# Predictions of a model fitted to DFT for materials that may not exist (not calculations)

Ce2SbNi2 in #127 was studied in ML-r²SCAN, where its highest plasma frequency equals 2.1 eV.